ML estimates for known or invented materials (not simulated directly):

CuAs2O6 [C2/m] by ML-HSE06 hybrid DFT => optical dielectric constant 3.93
orthorhombic IrTiHf(112) [Pnma] by ML-r2SCAN meta-GGA => work function Φ 4.12 eV
In0.25Ga0.75As/CdS on InP(001) by ML-HSE06 + SOC (remark: this method failed a lab check) => Ev(In₀.₂₅Ga₀.₇₅As) - Ev(CdS) 1.43 eV
amorphous Ta63La31Mo6 oxide by ML-r2SCAN meta-GGA (remark: a learned potential made the glass) => zero-frequency dielectric constant 19.7
tetragonal NiMo₅Si₂ [P4̄m2] by ML-r2SCAN meta-GGA => αV/3 at 300 K 6.5 ×10⁻⁶ K⁻¹
BaTiSi₃O₉(0001)/BAs(111)A, lattice match 2 by ML-r2SCAN+rVV10 (remark: this method failed a lab check) => ideal work of separation (W_sep) 2.24 J m⁻²
SrCa5 [Pmmn] by ML-r2SCAN meta-GGA => estimated band-gap energy 0.00 eV
cubic Be₂GaB₂ [P4̄3m] by ML-r2SCAN meta-GGA => G-modulus 82 GPa